Wherever a method is named below, the value is a machine-learned estimate of what it would give, not a calculation or measurement. Some random noise has been added.

In the case of the Bi(0001)/ZrO<sub>2</sub>(101) (tetragonal zirconia type) boundary decorated with 13.2 atoms of C per square nanometre (remark: not checked against measurements), the relaxed separation work from ML-predicted DFT (r2SCAN) is about 0.8 J/m^2.
The incremental binding energy (separate cluster and interstitial minus the combined complex, all neutral) obtained with ML-predicted hybrid DFT (HSE06) for Zn at an interstitial site added to a vacant site bordered by four Se in substitutional positions in diamond-cubic Ge (Fd-3m) is about 1.72 eV.
Based on ML-predicted DFT (r2SCAN), the interface segregation energy (lowest-energy interface site minus semiconductor bulk site) for the Zn_i defect placed at the Y<sub>3</sub>Si<sub>5</sub>-on-SiGe(001) interface (remark: an idealized interface) is estimated at -2.45 eV.
The ML-predicted DFT (r2SCAN) relaxed work of separation for an overlayer of Co(0001) on ZrO<sub>2</sub>(001) (baddeleyite type) with an amount of B equivalent to 0.13 ML at the buried interface (remark: not checked against measurements) is 1.9 J/m^2.
The film-substrate work of separation (including relaxation, with the impurity remaining on the surface where it is more stable) obtained with ML-predicted r2SCAN+rVV10 for an interface holding a sheet density of 6.4e14 Zr atoms per cm² between RuAl(110) and orthorhombic perovskite-type SrHfO<sub>3</sub>(001) (remark: this method failed a lab check: a work of adhesion's change between two substrates) is 1.6 J/m^2.
ML-predicted DFT (r2SCAN) | the P_Si substitutional defect sitting between the K film and the Si(001) surface (remark: an idealized interface) | segregation energy (final minus initial energy as the dopant leaves the semiconductor interior for the best interface site) | about -1.4 eV
ML-predicted hybrid DFT (HSE06) pair binding strength (energy by which the neutral pair lies below its separate neutral constituents) for ML MoS<sub>2</sub> containing the V_S defect and the Ga_Mo substitutional defect as nearest neighbours: 2.30 eV.
Entry for BaSi<sub>6</sub> on Si(001) with an interstitial Ta atom at the interface (remark: an idealized interface): ML-predicted DFT (r2SCAN) interfacial segregation energy = -1.19 eV.
In ML-predicted hybrid DFT (HSE06), the complex binding energy (neutral defects, positive means attraction) associated with the Bi_Se-Taᵢ associate in 2H-WSe₂ is 1.0 eV.
We report the ML-predicted hybrid DFT (HSE06) binding energy of the complex for neutral defects (positive if bound) for a Li-on-Ge substitution paired with a Sb-on-Ge substitution in zinc-blende Si0.5Ge0.5 (chemically ordered alloy) as 1.8 eV.
